monoclinic K2 Mn1 S4 Se18 Ta4 Ti1 in Cc was studied in ML-r²SCAN, where its cohesive energy equals 4.13 eV/atom.

K3Ag9Sb4O16 in R3c was studied in ML-r²SCAN, where its highest longitudinal phonon frequency at gamma equals 679 cm-1.